Read every value below as a machine-learned estimate of what the stated method would give, not as a calculation or measurement. Some random noise has been added.

The interfacial work of separation (both surfaces relaxed, impurity retained by the one that binds it more strongly) that ML-estimated r2SCAN+rVV10 assigns to the TiN(001)/MoB(112) (α-MoB structure) junction incorporating Mn at 0.28 monolayer coverage (remark: this method has passed no lab check, and failed one on pairs that react) is 3.4 J/m2.
The ML-estimated HSE06 functional places the complex binding energy (sum of the two neutral formation energies minus that of the neutral pair) for substitutional Ge next to substitutional Cd on the Si site in Si (Fd-3m) at -0.2 eV.
We report the ML-estimated HSE06 binding energy (neutral pair relative to its separate neutral parts, positive if bound) for the first-neighbour pair formed by a single Ru atom replacing Ga and the Sc interstitial in wurtzite GaN as about 1.37 eV.
We report the ML-estimated HSE06 defect binding energy (pair and separate parts all uncharged, positive means bound) for the Al_i defect and Cr at a site normally held by Ge side by side in SiGe (F-43m) as 2.8 eV.
For Pb(001) on FeSi-type RhSi(110) with H at a coverage of 1.44 ML between them (remark: not checked against measurements), we find the ML-estimated r2SCAN film-substrate work of separation (including relaxation, with the impurity remaining on the surface where it is more stable) to be 0.3 J/m2.
Going by ML-estimated r2SCAN, the energy of segregation (dopant at the optimal interface site minus dopant in the semiconductor) for the Mo_i defect located at the Si(110)/Cr3Si boundary (remark: an idealized interface) should be about -2.86 eV.
The value we adopt for the ML-estimated r2SCAN dopant segregation energy (positive if the dopant prefers the semiconductor interior to every interface site) of N occupying one Si site sitting between the Y film and the Si(001) surface (remark: an idealized interface) is about -3.6 eV.
When one Ni atom in an interstitial position added to a vacancy decorated with three Zn on adjacent substitutional sites in Ge (Fd-3m) (remark: all defects neutral) is treated with ML-estimated HSE06, the interstitial trapping energy is 1.51 eV.
For reference, the ML-estimated HSE06 defect binding energy (pair and separate parts all uncharged, positive means bound) for bixbyite Sc2O3 with the In-on-Sc substitution sitting right next to Hf at an interstitial site is 1.6 eV.
What does ML-estimated r2SCAN give for the impurity-modified work of separation of W(110) deposited over 4.7 atoms of O per square nanometre on tungsten carbide-type TaN(10-10) (remark: not checked against measurements)? 0.8 J/m².
For a vacancy whose nearest neighbours include two P and two Be in germanium, the ML-estimated HSE06 cluster binding energy (isolated neutral vacancy and dopants minus the neutral cluster) is about 4.30 eV.
Going by ML-estimated r2SCAN+rVV10, the relaxed work of separation (impurity left on the energetically preferred surface) for Rh(111) on β-YF3-type YF3(010) with an amount of C equivalent to 0.20 ML between them (remark: this method failed a lab check: a work of adhesion's change between two substrates) should be 0.59 J/m2.
If you need the relaxed work of adhesion for Co(0001) on YOF(0001) (rhombohedral oxyfluoride structure) with a sheet density of 2.7e14 O atoms per cm² where the two meet (remark: this method failed a lab check: a work of adhesion's change between two substrates), ML-estimated r2SCAN+rVV10 gives 0.6 J/m2.
